crystal; symmetry; system; method; remark; formation energy at the VBM for charge state 0 [eV]
Sr2CuO2Br; R-3m; Cl on O's site, in the growth that favours it most; ML-r²SCAN with HSE06 band edges; further charges may be stable; 3.25
RbLa(CO3)2; C2/c; interstitial O, in the growth that favours it most; ML-r²SCAN with HSE06 band edges; further charges may be stable; 2.47